Machine-learning estimates, not calculations

With ML-estimated r2SCAN+rVV10, we obtain for a film of Ta2N(0001) [P-31m] on C(0001) [P63/mmc] an ideal work of separation of 1.38 J m-2.